Machine-learning estimates, not calculations

Calculations on orthorhombic Ni2Si (100) on cubic TaIr3 (110) with surrogate r2SCAN+rVV10 yield a work of separation of 4.6 J/m^2.
With surrogate r2SCAN+rVV10, we obtain for the Ga2O3 (100) (β-gallia structure)/Al (111) interface (remark: this method failed a lab check: a work of adhesion's change between two substrates) a work of separation of 0.81 J/m^2.
With surrogate r2SCAN+rVV10, we obtain for P63/mmc Hf(10-10) on P4/nmm LaSF(001) (remark: this method failed a lab check: work of separation) a work of separation of 1.84 J/m^2.
With surrogate r2SCAN+rVV10, we obtain for orthorhombic BaZnOS (010) on tetragonal SnF4 (001) a work of separation of 0.48 J/m^2.
Calculations on Pnma Ir2Si(100) on Fd-3m HfMo2(110) with surrogate r2SCAN+rVV10 yield a work of separation of 5.96 J/m^2.
Calculations on CsCl-type TiRe (110) on tetragonal CuAlS2 (101) with surrogate r2SCAN+rVV10 (remark: this method failed a lab check: work of separation) yield a work of separation of 2.36 J/m^2.
With surrogate r2SCAN+rVV10, we obtain for tetragonal MnGa (001) on tetragonal BaTiO3 (100) (remark: this method failed a lab check: work of separation) a work of separation of 2.58 J/m^2.
Calculations on the PbWO4 (101) (scheelite type)/Al (001) interface with surrogate r2SCAN+rVV10 (remark: this method failed a lab check: a work of adhesion's change between two substrates) yield a work of separation of 0.7 J/m^2.
With surrogate r2SCAN+rVV10, we obtain for hexagonal Mg (0001) on tetragonal KAgO (101) (remark: this method failed a lab check: work of separation) a work of separation of 0.8 J/m^2.
Calculations on MAX-phase Zr2InN (10-10) on trigonal PtSe2 (0001) with surrogate r2SCAN+rVV10 yield a work of separation of 1.16 J/m^2.
With surrogate r2SCAN+rVV10, we obtain for cubic Ti2C (100) on cubic CdSe (100) (remark: this method failed a lab check: work of separation) a work of separation of 2.41 J/m^2.
Calculations on monoclinic Bi2In4S9 (001) on tetragonal Cu2S (100) with surrogate r2SCAN+rVV10 yield a work of separation of 0.69 J/m^2.
With surrogate r2SCAN+rVV10, we obtain for cubic PrH2 (110) on B2 ThTe (111) a work of separation of 1.48 J/m^2.
Calculations on P6/mmm CoSn(20-21) on P4/mmm CoPt(100) with surrogate r2SCAN+rVV10 yield a work of separation of 3.21 J/m^2.
With surrogate r2SCAN+rVV10, we obtain for P213 PtAl(100) on I4/m Ta4N5(001) a work of separation of 2.13 J/m^2.
Calculations on hexagonal Nb4AlC3 (0001) on orthorhombic IrSi (101) with surrogate r2SCAN+rVV10 yield a work of separation of 4.48 J/m^2.